Ir$_3$Bi$_2$HgO$_{11}$ (I4, no. 79) was studied in ML-DFT-HSE06, where its predicted bandgap equals 0.00 eV. Within ML-DFT-HSE06, a (001)-oriented La$_2$CuSe$_2$O$_{14}$Te$_2$ surface (P-1, no. 2) (from the bulk band edges) is found to have an ionization potential of 7.99 eV. Within ML-r2SCAN+U, a (01-12)-oriented PtNiO$_3$ surface (R-3, no. 148) (from the bulk band edges) is found to have an ionization potential of 6.22 eV. Within an ML model of a dielectric-dependent hybrid with spin–orbit coupling, the β-Al$_{1.5}$In$_{0.25}$Ga$_{0.25}$O$_3$/β-Al$_{0.75}$Ga$_{1.25}$O$_3$ heterojunction, (001) orientation, at the in-plane lattice constant of β-Al$_{0.75}$In$_{0.5}$Ga$_{0.75}$O$_3$ (remark: this method failed a lab check) is found to have a valence band lineup (first layer measured from the second layer) of -0.26 eV. Within ML-DFT-r2SCAN, a (0001)-oriented TiZr$_2$MgN$_4$ surface (P3m1, no. 156) is found to have a surface formation energy of 1.85 J m⁻². Within an ML model of the study of a defect (r2SCAN+rVV10, against HSE06's band edges, with one trapped carrier's self-interaction removed), O substituting for F in N$_3$Se$_3$F$_3$ (R-3, no. 148) (remark: further charges may be stable) is found to have an E$_{form}$ (mid-gap Fermi level, growth conditions favoring the defect) of 0.72 eV. Fe7TiO12 (R-3) was studied in ML-DFT-r2SCAN, where its bulk resistivity at room temperature equals 72 μΩ cm. Within ML-DFT-r2SCAN, amorphous Ba$_{0.48}$B$_{0.38}$Si$_{0.14}$O$_{1.33}$ (remark: a learned potential made the glass) is found to have a static relative permittivity of 10.5.